formula & space group & system & method & remark & result \\
\hline
AlCr2Hf & Fm-3m, no. 225 & - & ML-DFT-r2SCAN & - & G 65 GPa \\
Au3BaP2(001) & C2/m, no. 12 & - & ML-DFT-r2SCAN & - & workfunction 2.5 eV \\
potassium yttrium double sulfate (KY(SO4)2) & P21/m, no. 11 & - & ML-DFT-r2SCAN & - & hole eff. mass 9 m0 \\
AlLi3Na6O24Sc2V6 & Pnnm, no. 58 & - & ML-r2SCAN+U & - & formation enthalpy -2.7 eV atom⁻¹ \\
C2/c Nb2O5(100) on Pm-3m CoAl(111), fit 3 & - & - & ML-r2SCAN+rVV10 & this method failed a lab check & interface separation energy 2.3 J m⁻² \\
TaN (100)/monolayer antimonene contact & - & - & ML-r2SCAN+rVV10 & - & energy per unit area to separate the interface into unrelaxed slabs 2.3 J m⁻² \\
B2CaO6Pt & R-3, no. 148 & T = 300 K & ML-DFT-r2SCAN & - & κL (isotopically pure) 16 W/(m·K) \\
amorphous SiAlOxNy (Si:Al = 96:4, O:N = 88:12) & - & - & an ML model of a learned potential & - & mass density ρm 2.3 g/cm³ \\